Approximate values: calculated results with some random noise added.

For an Al₀.₂₅Ga₀.₇₅As₀.₈₁₂₅P₀.₁₈₇₅/In₀.₃₁₂₅Al₀.₂₅Ga₀.₄₃₇₅As heterostructure on GaAs(001), the valence band offset ΔEv (positive if lower in In₀.₃₁₂₅Al₀.₂₅Ga₀.₄₃₇₅As) expected from approximate HSE06 + spin-orbit coupling is -0.25 eV.
Approximate HSE06 predicts the change in the band offsets of Al₀.₂₅Ga₀.₇₅As relative to GaAs for Sc in place of Al or Ga at the interface of Al0.25Ga0.75As on GaAs(001) (1.56×10¹⁴ per cm²) to be about -0.02 eV.
The segregation energy at the most favorable site for Bi dissolved in Co (hcp) at 600 K, according to approximate r²SCAN, is -0.87 eV.
If approximate r2SCAN+rVV10 with HSE06 band edges is used for a bilayer with GeBi₂Te₄ on top of SnS₂, the resulting conduction band offset ΔEc (positive if lower in SnS₂) is -0.20 eV.
The entry for tetragonal MoO₂(100)/FeF₂(101) (remark: this method failed a lab check: a barrier's change between two metals on one substrate) records the approximate r2SCAN+rVV10 with HSE06 band edges n-SBH as 1.9 eV.
Checked the approximate HSE06 donor level (+/0) below Ec for Y on Al's site next to Y on Al's site in wurtzite AlN (P63mc) and got about 5.0 eV.
